Machine-learning estimates, not calculations

| Crystal | Method | Remark | Result |
|---|---|---|---|
| CuAu3(111) (Pm-3m)/PtSe2(0001) (P-3m1) interface | ML-r2SCAN+rVV10 | - | work of separation per unit area 0.95 J m⁻² |
| HfSiO4(101) (I4_1/amd)/BaCO3(100) (Pnma) interface | ML-r2SCAN+rVV10 | - | work of separation per unit area 0.88 J m⁻² |
| Pnma SrCaGe(100) on P-3m1 MgBr2(0001) | ML-r2SCAN+rVV10 | - | work of separation per unit area 0.34 J m⁻² |
| Fm-3m Pt(100) on P63/mmc Ti2InN(0001) | ML-r2SCAN+rVV10 | - | work of separation per unit area 6.96 J m⁻² |
| NbRh3(100) (Pm-3m)/VP(10-10) (P6_3/mmc) interface | ML-r2SCAN+rVV10 | - | work of separation per unit area 4.14 J m⁻² |
| Ir2Si(001) (Pnma)/ErAs(100) (Fm-3m) interface | ML-r2SCAN+rVV10 | - | work of separation per unit area 2.47 J m⁻² |
| BaSnF6(10-10) (R-3)/Sr3BiN(100) (Pm-3m) interface | ML-r2SCAN+rVV10 | - | work of separation per unit area 1.19 J m⁻² |
| BeSiN2(010) (Pna2_1)/Rb2Se(111) (Fm-3m) interface | ML-r2SCAN+rVV10 | - | work of separation per unit area 0.39 J m⁻² |
| interface between NiAl(110) and AlF3(01−12) (rhombohedral trifluoride type) | ML-r2SCAN+rVV10 | this method failed a lab check: a work of adhesion's change between two substrates | interface separation energy 0.39 J m⁻² |
| P63/mmc TaS2(0001) on P63/mmc Nb4AlC3(0001) | ML-r2SCAN+rVV10 | - | work of separation per unit area 2.86 J m⁻² |
| Pd2Ge(10-10) (P-62m)/HoS(100) (Fm-3m) interface | ML-r2SCAN+rVV10 | - | work of separation per unit area 1.92 J m⁻² |
| Ru2Si(001) (Pnma)/ZrPtGe(001) (Pnma) interface | ML-r2SCAN+rVV10 | - | work of separation per unit area 3.82 J m⁻² |
| Cr5B3(001) (I4/mcm)/ScPt3(100) (Pm-3m) interface | ML-r2SCAN+rVV10 | - | work of separation per unit area 5.52 J m⁻² |
| Mo3Si(100) (Pm-3n)/NbC(100) (Fm-3m) interface | ML-r2SCAN+rVV10 | - | work of separation per unit area 2.78 J m⁻² |
| Ag2GeS3(100) (Cmc2_1)/V2O5(001) (P2_1/m) interface | ML-r2SCAN+rVV10 | - | work of separation per unit area 0.22 J m⁻² |
| interface between Sb(0001) and Sc2Si2O7(110) (thortveitite type) | ML-r2SCAN+rVV10 | this method failed a lab check: a work of adhesion's change between two substrates | interface separation energy 0.29 J m⁻² |
| LaCu2(0001) (P6/mmm)/RbCaF3(100) (Pm-3m) interface | ML-r2SCAN+rVV10 | this method failed a lab check: work of separation | work of separation per unit area 0.49 J m⁻² |
| InGaO3(0001) (P6_3/mmc)/ScAlN2(100) (Pmc2_1) [wurtzite (11-20)] interface | ML-r2SCAN+rVV10 | - | work of separation per unit area 2.85 J m⁻² |
| Ru(0001) (P6_3/mmc)/MoS2(0001) (P6_3/mmc) interface | ML-r2SCAN+rVV10 | this method failed a lab check: work of separation | work of separation per unit area 1.71 J m⁻² |
| LaPb3(111) (Pm-3m)/Mo3Si(111) (Pm-3n) interface | ML-r2SCAN+rVV10 | - | work of separation per unit area 2.55 J m⁻² |
| LaRh2(111) (Fd-3m)/Na2S(111) (Fm-3m) interface | ML-r2SCAN+rVV10 | this method failed a lab check: work of separation | work of separation per unit area 0.89 J m⁻² |
| Ir4Si5(10-1) (P2_1/m)/PrCuS2(001) (P2_1/c) interface | ML-r2SCAN+rVV10 | this method failed a lab check: work of separation | work of separation per unit area 1.43 J m⁻² |
| Nb3Pt(111) (Pm-3n)/ThNi2(0001) (P6/mmm) interface | ML-r2SCAN+rVV10 | - | work of separation per unit area 5.04 J m⁻² |
| Ni(110) (Fm-3m)/Ru2B3(10-10) (P6_3/mmc) interface | ML-r2SCAN+rVV10 | - | work of separation per unit area 4.27 J m⁻² |